Estimated by a model fitted to DFT

Fd-3m Si(100) covered by Pm-3m TiRu(111); ML-predicted r2SCAN+rVV10 (remark: this method failed a lab check: work of separation); interface separation energy: 4.78 J m⁻²
interface between Al(001) and HfO2(210) (polar orthorhombic hafnia type); ML-predicted r2SCAN+rVV10 (remark: this method failed a lab check: a work of adhesion's change between two substrates); work of interfacial separation per unit area: 1.31 J m⁻²
Pm-3m CoGa(110) covered by Cmcm V2B3(111); ML-predicted r2SCAN+rVV10; interface separation energy: 3.33 J m⁻²
Fm-3m CaF2(110) covered by I4/mmm Pt2Si(101); ML-predicted r2SCAN+rVV10 (remark: this method failed a lab check: work of separation); interface separation energy: 0.45 J m⁻²
R-3c AlF3(0001) covered by P6/mmm LaZn5(0001); ML-predicted r2SCAN+rVV10 (remark: this method failed a lab check: work of separation); interface separation energy: 0.92 J m⁻²
Fm-3m NbN(100) on Fm-3m ScS(100); ML-predicted r2SCAN+rVV10; interface separation energy: 0.95 J m⁻²
Pm-3m NbO(100) covered by P42/mnm TaO2(100); ML-predicted r2SCAN+rVV10; interface separation energy: 2.22 J m⁻²
Cmce P(010) covered by Cmcm Hf3AlN(001); ML-predicted r2SCAN+rVV10 (remark: this method failed a lab check: work of separation); interface separation energy: 2 J m⁻²
P2/c GdTaO4(001) covered by Cmcm ZrSi(010); ML-predicted r2SCAN+rVV10 (remark: this method failed a lab check: work of separation); interface separation energy: 1.37 J m⁻²
interface between Cr(110) and Co-terminated FeSi-type CoSi(111); ML-predicted r2SCAN+rVV10 (remark: this method has passed no lab check, and failed one on pairs that react); work of interfacial separation per unit area: 3.76 J m⁻²
R-3m Bi2Se3(0001) on P63mc CdS(0001)A; ML-predicted r2SCAN+rVV10; interface separation energy: 0.35 J m⁻²
P4/mbm Hf3Ge2(100) on P4/mbm KAlF4(001); ML-predicted r2SCAN+rVV10 (remark: this method failed a lab check: work of separation); interface separation energy: 0.67 J m⁻²